Neural-network predictions for possibly hypothetical materials.

- cubic GeTe(110)/MgCl₂(0001) stack: ML-r²SCAN+rVV10 (remark: this method failed a lab check) W_sep 0.20 J m-2